Estimated by a model fitted to DFT

At the ML-estimated r²SCAN+rVV10 level, ZrO2(100) (Pca2_1) deposited on RbI(110) (Fm-3m) shows a work of separation W_sep of 0.43 J m-2.
According to ML-estimated r²SCAN+rVV10, Nb3Si2(110) (P4/mbm) deposited on NaCl(110) (Fm-3m) (remark: this method failed a lab check: work of separation) has a work of separation W_sep of 0.72 J m-2.
At the ML-estimated r²SCAN+rVV10 level, InGaO3(11-20) (P6_3/mmc) deposited on BaO2(001) (I4/mmm) shows a work of separation W_sep of 0.67 J m-2.
According to ML-estimated r²SCAN+rVV10, Al(001)/SrO(110) (remark: this method failed a lab check: a work of adhesion's change between two substrates) has a work of separation W_sep of 1.6 J m-2.
According to ML-estimated r²SCAN+rVV10, I4/mmm VNi3(001) on Fd-3m MgCu2(111) has a work of separation W_sep of 3.91 J m-2.
At the ML-estimated r²SCAN+rVV10 level, TiRu(110) (Pm-3m) deposited on FeSe2(001) (Pnnm) (remark: this method failed a lab check: work of separation) shows a work of separation W_sep of 3.2 J m-2.
At the ML-estimated r²SCAN+rVV10 level, ZrRh3(100) (Pm-3m) deposited on VP(10-10) (P6_3/mmc) shows a work of separation W_sep of 4.33 J m-2.
At the ML-estimated r²SCAN+rVV10 level, Sc(0001)/Sr-ended SrZrO3(010) (remark: this method failed a lab check: a work of adhesion's change between two substrates) shows a work of separation W_sep of 1.39 J m-2.
At the ML-estimated r²SCAN+rVV10 level, Hf3Ge(100) (P4_2/n) deposited on ZnS(110) (F-43m) (remark: this method failed a lab check: work of separation) shows a work of separation W_sep of 2.31 J m-2.
According to ML-estimated r²SCAN+rVV10, MoP2(010) (Cmc2_1) deposited on CsN3(101) (I4/mcm) (remark: this method failed a lab check: work of separation) has a work of separation W_sep of 0.43 J m-2.
At the ML-estimated r²SCAN+rVV10 level, InBr(110) (Cmcm) deposited on SrF2(110) (Fm-3m) shows a work of separation W_sep of 0.4 J m-2.
According to ML-estimated r²SCAN+rVV10, Hf5Al3N(10-11) (P6_3/mcm) deposited on BaTiO3(210) (P4mm) (remark: this method failed a lab check: work of separation) has a work of separation W_sep of 2.58 J m-2.
At the ML-estimated r²SCAN+rVV10 level, GaN(111)B (F-43m) deposited on HfO2(101) (P4_2/nmc) shows a work of separation W_sep of 2.8 J m-2.
According to ML-estimated r²SCAN+rVV10, P2/c ScTaO4(010) on Pmc21 AlGaN2(010) [wurtzite (10-10)] has a work of separation W_sep of 2.03 J m-2.
At the ML-estimated r²SCAN+rVV10 level, Sm2O2S(01-11) (P-3m1) deposited on GaSe(0001) (P6_3/mmc) shows a work of separation W_sep of 0.31 J m-2.
At the ML-estimated r²SCAN+rVV10 level, Cmcm Fe3Al2Si4(010) on P21/m HfSe3(10-1) (remark: this method failed a lab check: work of separation) shows a work of separation W_sep of 2.32 J m-2.